Neither calculated nor measured, every value below is a machine-learned model's estimate of what the named method would find. Some random noise has been added.

For reference, the estimated HSE06 overall cluster binding energy (all species neutral, positive when more stable than the fully separated parts) for a vacancy decorated with two B and two Zn on adjacent substitutional sites in silicon is 4.70 eV.
For a defect pair in SiGe with Ru at an interstitial site next to an extra Mn atom between lattice sites, the estimated HSE06 pair dissociation energy (energy needed to split the neutral pair into isolated neutral defects) is 1.5 eV.
[estimated HSE06] The pair dissociation energy (energy needed to split the neutral pair into isolated neutral defects) for the 1NN complex of a substitutional Ta atom with substitutional La in silicon is 3.69 eV.
Within estimated HSE06, the pair binding energy (neutral charge states, negative if unbound) for substitutional Hf and interstitial Au in adjacent positions in the germanium lattice comes to about 2.14 eV.
Here the interstitial-to-cluster binding energy for Ge (Fd-3m) containing Co at an interstitial site attached to a dopant-vacancy complex of composition Se2V (remark: all defects neutral) is given by estimated HSE06 as about 2.6 eV.
For silicon with an extra Fe atom between lattice sites sitting right next to Fe at an interstitial site, the neutral complex binding energy at the estimated HSE06 level of theory is 0.8 eV.
This section concerns the MgC3V complex in Si, whose total complex binding energy (summed formation energies of the neutral constituents minus that of the neutral cluster) in estimated HSE06 is 4.4 eV.
Estimated interstitial trapping energy for a vacancy decorated with four Si on adjacent substitutional sites in Ge (Fd-3m) with interstitial Pd attached (remark: all defects neutral) (estimated HSE06): about 4.1 eV.
For F at an interstitial site next to a single Nb interstitial in SiGe, ordered as zinc blende (the real alloy is random), the estimated HSE06 binding energy (neutral pair relative to its separate neutral parts, positive if bound) is 1.5 eV.
Question: For the first-neighbour pair formed by substitutional Co on the Ge site and the Hf interstitial in SiGe (F-43m), what is the binding energy (cost of moving the two defects far apart, all species neutral) in estimated HSE06? Answer: 2.31 eV.
What does estimated HSE06 give for the binding energy (drop in energy from two distant neutral defects to one neutral pair) of a pair of adjacent defects in SiGe, ordered as zinc blende (the real alloy is random) comprising B at a site normally held by Si and the Ag interstitial? 1.4 eV.
In this work, the binding energy (separated minus paired, all defects neutral) for the nearest-neighbour configuration of the Sc_Si substitutional defect and an extra Na atom between lattice sites in SiGe, ordered as zinc blende (the real alloy is random) at the estimated HSE06 level is about 1.8 eV.
The entry for the Cd-on-Si substitution and P occupying one Ge site on neighbouring sites in SiGe, ordered as zinc blende (the real alloy is random) records the estimated HSE06 defect binding energy (pair and separate parts all uncharged, positive means bound) as 1.72 eV.
For a system consisting of a single BV defect in silicon with interstitial Pt attached, the estimated HSE06 sequential binding energy (energy with which the preformed neutral cluster holds one further neutral interstitial) is 5.3 eV.
As for one Bi atom in place of a host Si atom with the Ag_Ge substitutional defect as its nearest neighbour in SiGe, ordered as zinc blende (the real alloy is random), the neutral-state binding energy with estimated HSE06 comes out at 1.9 eV.
If estimated HSE06 is used for the 1NN complex of a substitutional Co atom with a single Mn atom replacing Si in silicon, the resulting neutral-pair binding energy is 1.3 eV.
Modelling a pair of adjacent defects in germanium comprising W at an interstitial site and the Ni-on-Ge substitution with estimated HSE06, one finds that the neutral binding energy (referenced to the two isolated neutral defects, positive if pairing is favoured) is 2.49 eV.
In this work, the complex binding energy (sum of the two neutral formation energies minus that of the neutral pair) for the nearest-neighbour pair of interstitial Cr and interstitial Ni in SiGe, ordered as zinc blende (the real alloy is random) at the estimated HSE06 level is 0.9 eV.
